# A fitted model's guesses (not simulated directly)

[ML-DFT (r2SCAN)] PdSn4/AlGaAs2(001) contact: specific interfacial energy = 0.66 J/m²
[ML-r2SCAN+rVV10 with HSE06 band edges] film of hexagonal Co(0001) on tetragonal YPO4(110) (remark: this method failed a lab check): barrier height Φ_Bn = 3.11 eV